At the ML-r2SCAN+U level, the (11-20) surface of Ta2VCr9O18 in R-3 (from the bulk band edges) shows an ionization potential of 4.64 eV.

According to ML-r2SCAN meta-GGA, SrRhPdSnAs in P4/nmm has a shear modulus of 32.0 GPa.

According to ML-r2SCAN meta-GGA, Ca/Zn site exchange in Ca2ZnPd2 in Immm (charge: 0) has a swap energy ΔE_swap for two nearby atoms of 1.59 eV.

At the ML-r2SCAN+rVV10 level, 1L MoSSe (S side down)/RuAl(110) shows an energy per unit area to separate the interface into unrelaxed slabs of 1.64 J m⁻².